A fitted model's guesses for materials that may not exist (not calculations).

ML-r²SCAN+rVV10 run on Zn(0001) on BaO(110) (rock salt structure) (remark: this method failed a lab check) finished: ideal work of separation = 1.2 J m⁻²